crystal  symmetry  functional  imaginary part of the dielectric constant due to interband transitions at 1.5 eV
ThY2Si4  Immm  ML-r2SCAN  24.2